Machine-learning estimates for possibly hypothetical materials (not first-principles results).

ML-HSE06 hybrid DFT predicts that La17.7Si12Al7.9O62.4 glass (remark: a learned potential made the glass) has an estimated bandgap with tail states of 5.6 eV. ML-HSE06 hybrid DFT predicts that amorphous As62Sr38 oxide (remark: a learned potential made the glass) has an estimated bandgap with tail states of 4.6 eV. ML-r2SCAN meta-GGA gives amorphous Si54Sc46 oxynitride with 5% N (remark: a learned potential made the glass) an estimated bandgap with tail states of 3.8 eV. ML-HSE06 hybrid DFT gives Mg25Si17.4O52.9N4.6 glass (remark: a learned potential made the glass) an estimated bandgap with tail states of 4.6 eV. ML-HSE06 hybrid DFT predicts that amorphous Si90V10 oxide (remark: a learned potential made the glass) has an estimated bandgap with tail states of 5.4 eV. ML-r2SCAN+D3 predicts that Ga2GeS7 glass (remark: a learned potential made the glass) has an estimated electronic gap not counting tail states of 1.9 eV. ML-HSE06 hybrid DFT gives Y19.2Si11.3Sc7.2O62.3 glass (remark: a learned potential made the glass) an estimated bandgap with tail states of 5.5 eV. ML-r2SCAN+D3 gives scandium-antimony-selenium-sulfur glass (36 at.% Sc, 21 at.% Sb, 31 at.% Se and 12 at.% S) (remark: a learned potential made the glass) an estimated electronic gap not counting tail states of 1.9 eV. ML-HSE06 hybrid DFT gives amorphous Al62Si31Sc7 oxide (remark: a learned potential made the glass) an estimated bandgap with tail states of 5.6 eV. ML-r2SCAN+D3 predicts that SiSe4 glass (remark: a learned potential made the glass) has an estimated electronic gap not counting tail states of 1.9 eV. ML-HSE06 hybrid DFT predicts that germanium-silicon-selenium-sulfur glass (42 at.% Ge, 9 at.% Si, 22 at.% Se and 27 at.% S) (remark: a learned potential made the glass) has an estimated electronic gap not counting tail states of 2.0 eV. ML-HSE06 hybrid DFT predicts that GeAs3 glass (remark: a learned potential made the glass) has an estimated electronic gap not counting tail states of 1.7 eV. ML-r2SCAN+D3 predicts that SbS3 glass (remark: a learned potential made the glass) has an estimated electronic gap not counting tail states of 1.4 eV. ML-r2SCAN+D3 predicts that tellurium-selenium glass (89 at.% Te and 11 at.% Se) (remark: a learned potential made the glass) has an estimated electronic gap not counting tail states of 0.9 eV. ML-r2SCAN meta-GGA predicts that amorphous Ga45Al29Sc17Ti9 oxide (remark: a learned potential made the glass) has an estimated bandgap with tail states of 3.5 eV. ML-r2SCAN meta-GGA predicts that Si21.2Y8.6Mg7.4O62.8 glass (remark: a learned potential made the glass) has an estimated bandgap with tail states of 4.6 eV.